AgRuSb2 [No. 129] was studied in ML-r2SCAN, where its visible light transmission (VLT) through a 10 nm film equals 21.5 %.